# Predictions of a model fitted to DFT for real and hypothetical materials (not first-principles results)

According to ML-r2SCAN, CuIn5Y (P4/mmm, No. 123) has a plasmonic FOM (−Re ε/Im ε) at 633 nm of 0.58.

At the ML-r2SCAN level, N16Nb15Os (Fmm2, No. 42) shows a plasmonic FOM (−Re ε/Im ε) at 633 nm of 0.05.

According to ML-r2SCAN, AlIn7Pd7PtSc8 (Immm, No. 71) has a plasmonic FOM (−Re ε/Im ε) at 633 nm of 0.09.

According to ML-r2SCAN, AlAu5Ga (Cmcm, No. 63) has a plasmonic FOM (−Re ε/Im ε) at 633 nm of 0.66.